ML-DFT-r2SCAN gives tetragonal NiCu₅In₂ [#123] an unscreened plasma frequency of 7.4 eV.

ML-r2SCAN+rVV10 with HSE06 band edges predicts that cubic CdF₂(110) on orthorhombic YCrO₃(100), coincidence cell 3 has a valence band discontinuity ΔEv (positive if higher in CdF₂) of -3.5 eV.